## Ni2CrTe3 (space group P63/mmc)
ML-DFT-HSE06 results
estimated band gap: 0.00 eV

## RuAl(110) deposited on Nb2O5(100)
ML-r²SCAN+rVV10 with HSE06 band edges results
electron barrier: 0.56 eV

## Ba6GaIn5 (space group Pmm2)
ML-DFT-r2SCAN results
bulk modulus: 23.4 GPa

## Sr2TcO4 (space group P21/c)
ML-r²SCAN+U results
formation energy: -2.60 eV/atom

## Cu2Al2TeS3 (space group C2), Au on Al's site
ML-DFT-HSE06 results
remark: further charges may be stable
transition level above valence band (0/-1): 0.57 eV

## film of BaMg2P2(0001) [P-3m1] on LaSeF(10-12) [P63/mmc], lattice match 2
ML-r²SCAN+rVV10 with HSE06 band edges results
valence offset (film less substrate): 1.05 eV

## AlHf7N8 (space group Fm-3m), (100) face
an ML model of the study of adsorption in HSE06+D4 (starting from r²SCAN's structures) results
adsorption energy of H by HSE06+D4: -0.89 eV

## CuSbTe2 (space group P4/mbm)
ML-DFT-HSE06 results
estimated band gap: 0.00 eV

## OsBiSe (space group P21/c), evaluated at temperature T = 300 K
ML-DFT-r2SCAN results
isotopically pure lattice thermal conductivity: 14.2 W/(m K)

## Ni2Si–diamond(111) interface
ML-r²SCAN with HSE06 band edges results
remark: this method failed a lab check
electron barrier: 4.46 eV

## Rh2Sb on 3C-SiC(001)
ML-r²SCAN with HSE06 band edges results
remark: this method failed a lab check
electron barrier: 0.78 eV

## Cs2RbLuF6 (space group Fm-3m), Lu vacancy (V_Lu), under the most favorable growth conditions for the defect
ML-r²SCAN with HSE06 band edges results
remark: further charges may be stable
formation energy with Fermi level in mid gap: 0.16 eV

## Ti3ReIr2 (space group P-3m1), (10-10) face
ML-DFT-r2SCAN results
adsorption energy of OH by r2SCAN: -2.18 eV

## Cu2MgSiTe4 (space group I-42m), Ac replacing Mg (Ac_Mg)
ML-DFT-HSE06 results
remark: further charges may be stable
transition level above valence band (+1/0): 1.30 eV

## Zn2V2O7 (space group C2/c), Fe replacing Zn (Fe_Zn)
ML-DD-RSH-CAM results
remark: further charges may be stable
transition level above valence band (0/-1): 5.02 eV

## 1T-TaS2–monolayer phosphorene interface
ML-r²SCAN+rVV10 results
unrelaxed work of separation: 0.31 J/m²

## Cu3Al(021) [Pmmn]/P(010) [Cmce] Schottky contact
ML-r²SCAN+rVV10 with HSE06 band edges results
remark: this method failed a lab check
electron barrier: 0.29 eV

## TaBi2 (space group Pnnm)
ML-DFT-r2SCAN results
shear modulus: 47.5 GPa

## Au(100) [Fm-3m]/Bi2GeTe4(0001) [R-3m] Schottky contact
ML-r²SCAN+rVV10 with HSE06 band edges results
remark: this method failed a lab check
electron barrier: -0.36 eV

## film of C(110) [Fd-3m] on SrSiO3(10-1) [C2/c]
ML-r²SCAN+rVV10 with HSE06 band edges results
valence offset (film less substrate): 2.00 eV

## zircon-type CaCrO4, Ca vacancy (V_Ca) diffusion, ion charge: 3, path: the easiest
ML-HSE06 on a learned potential's paths results
migration barrier: 1.53 eV

## CaPbTe2 (space group R-3m)
ML-DFT-HSE06 results
estimated band gap: 2.06 eV

## UCo2 (space group Fd-3m)
ML-DFT-PBEsol results
resistivity at 300 K: 38.2 μΩ cm

## La2Zn5In3 (space group P-4m2)
ML-DFT-r2SCAN results
formation energy: -0.44 eV/atom

## ZrBi–6H-SiC(0001) interface
ML-r²SCAN with HSE06 band edges results
remark: this method failed a lab check
electron barrier: 0.92 eV

## CoAc3O6 (space group Pmmm), temperature: 300
ML-DFT-r2SCAN results
mean lattice thermal conductivity with one isotope of each element at 300 K by the Boltzmann equation in r2SCAN: 2.83 W/(m K)

## Ta2Al5Ge (space group P4/mmm)
ML-DFT-r2SCAN results
formation energy: -0.20 eV/atom

## amorphous Ti57Ca37Zr6 oxynitride with 20% N
ML-r²SCAN with HSE06's shift results
remark: a learned potential made the glass; this method failed a lab check
estimated Tauc gap: 3.68 eV

## MgIn3Sb3Te (space group R3m), (10-11) face
ML-r²SCAN+rVV10 results
surface energy: 0.62 J/m2

## SrCa2PbBr8 (space group P2/m)
ML-r²SCAN+rVV10 results
formation energy: -2.01 eV/atom

## Cr5Ni2Sb3Pb4O27 (space group C2)
ML-DFT-HSE06 results
estimated band gap: 1.14 eV

## CaPd4Ga2Al (space group R-3m)
ML-DFT-r2SCAN results
shear modulus: 33.3 GPa